Surrogate-model predictions

PdSb2 (110)/Ca4As2O (001) by ML-r2SCAN+rVV10 (remark: this method failed a lab check: work of separation) -> work of separation 1.15 J/m2
Pm-3m YbHg(100) on Pnnm NiSb2(101) by ML-r2SCAN+rVV10 -> work of separation 2.19 J/m2
Pbcn AlTaO4(010) on F-43m ScPdSb(110) by ML-r2SCAN+rVV10 -> work of separation 1.16 J/m2
FeCo (110)/orthorhombic BaTiO3 (010) by ML-r2SCAN+rVV10 (remark: this method failed a lab check: work of separation) -> work of separation 1.48 J/m2
P63/mmc Co(0001) on P6/mmm NbB2(10-11) by ML-r2SCAN+rVV10 -> work of separation 4.2 J/m2
V3Ge (100)/SrTl (111) by ML-r2SCAN+rVV10 -> work of separation 2.02 J/m2
P4/mmm NbIr(100) on P-3m1 Ta2C(0001) by ML-r2SCAN+rVV10 -> work of separation 5.99 J/m2
Sr3V2O8 (01-12)/CaP (10-10) by ML-r2SCAN+rVV10 -> work of separation 1.37 J/m2
Ca2Si (100)/rhombohedral Ga2O3 (0001) by ML-r2SCAN+rVV10 -> work of separation 2.51 J/m2
Nb3Te4 (10-10)/NdCd (100) by ML-r2SCAN+rVV10 -> work of separation 1.86 J/m2
In (110)/TlBiTe2 (10-14) by ML-r2SCAN+rVV10 (remark: this method failed a lab check: work of separation) -> work of separation 0.63 J/m2
Ir (100)/ZrGe (110) by ML-r2SCAN+rVV10 -> work of separation 4.69 J/m2
Co2MnAl (111)/PtSi (101) by ML-r2SCAN+rVV10 -> work of separation 3.96 J/m2
P63/mmc Mg(0001) on Amm2 BaTiO3(100) by ML-r2SCAN+rVV10 (remark: this method failed a lab check: work of separation) -> work of separation 1.32 J/m2
Zr3GeO8 (001)/CaZnF4 (001) by ML-r2SCAN+rVV10 -> work of separation 2.31 J/m2
Al6Ge5 (10-11)/MgNb2O6 (100) by ML-r2SCAN+rVV10 -> work of separation 1.5 J/m2
BaNiO3 (11-20)/K2SnCl6 (100) by ML-r2SCAN+rVV10 -> work of separation 0.58 J/m2
P63/mmc Ti2GaN(0001) on Fd-3m HfW2(111) by ML-r2SCAN+rVV10 -> work of separation 5.95 J/m2
Mo5Si3 (101)/CdSnAs2 (110) by ML-r2SCAN+rVV10 (remark: this method failed a lab check: work of separation) -> work of separation 2.08 J/m2
Cu (111)/YF3 (010) by ML-r2SCAN+rVV10 (remark: this method failed a lab check: work of separation) -> work of separation 0.37 J/m2
NdCd (110)/Rb2Se3 (010) by ML-r2SCAN+rVV10 (remark: this method failed a lab check: work of separation) -> work of separation 1.31 J/m2
ZrGe (001)/ScAlO3 (100) by ML-r2SCAN+rVV10 (remark: this method failed a lab check: work of separation) -> work of separation 1.38 J/m2
Pd (111)/Xe (100) by ML-r2SCAN+rVV10 (remark: this method failed a lab check: work of separation) -> work of separation 0.29 J/m2
GaAs (100)/SrO2 (001) by ML-r2SCAN+rVV10 -> work of separation 0.57 J/m2
Pm-3m PrCd(100) on I4/mcm Ta2Si(101) by ML-r2SCAN+rVV10 -> work of separation 2.81 J/m2
Ta (110) in contact with La-terminated La2SiO5 (010) (X1 oxyorthosilicate structure) by ML-r2SCAN+rVV10 (remark: this method failed a lab check: a work of adhesion's change between two substrates) -> work of separation 1.75 J/m2
CoAl2O4 (100)/BaSrTi2O6 (110) [perovskite (100)] by ML-r2SCAN+rVV10 -> work of separation 2.22 J/m2
Ta4AlC3 (0001)/TaAs2 (20-1) by ML-r2SCAN+rVV10 -> work of separation 3.61 J/m2
Nb2AlC (0001)/BaMg2Bi2 (0001) by ML-r2SCAN+rVV10 (remark: this method failed a lab check: work of separation) -> work of separation 2.15 J/m2
hexagonal CdSe (0001)A/Li3P (10-10) by ML-r2SCAN+rVV10 -> work of separation 1.2 J/m2
VNi3 (112)/TbZn (111) by ML-r2SCAN+rVV10 -> work of separation 3.47 J/m2
Os (0001) in contact with Al-terminated Ta2AlC (0001) (211 MAX structure) by ML-r2SCAN+rVV10 (remark: this method has passed no lab check, and failed one on pairs that react) -> work of separation 4.55 J/m2